Surrogate-model predictions for known or invented materials:

MgHgS2 (I-42d), (102) surface, from the bulk band edges
functional: ML-HSE06
IP: 6.82 eV

BaC₂MgO₆ (P321), (101̄0) surface, from the bulk band edges
functional: ML-HSE06
IP: 7.73 eV

Cu₂Na₂S₄Zr (C2/m), (001) surface, from the bulk band edges
functional: ML-r2SCAN
IP: 2.58 eV

GeHg₂Se₄ (Pc), (101̄) surface, from the bulk band edges
functional: ML-HSE06
IP: 6.08 eV

Ag₂S₄SnZn (I4̄2m), (102) surface, from the bulk band edges
functional: ML-r2SCAN
IP: 5.87 eV

HfN₂Sr (R3̄m), (101̄4) surface, from the bulk band edges
functional: ML-HSE06
IP: 3.23 eV

Ni₂O₉Zn (P1), (001) surface, from the bulk band edges
functional: ML-HSE06
IP: 7.42 eV

Cu₂Li₂S₄Zr (C2/m), (001) surface, from the bulk band edges
functional: ML-r2SCAN
IP: 3.87 eV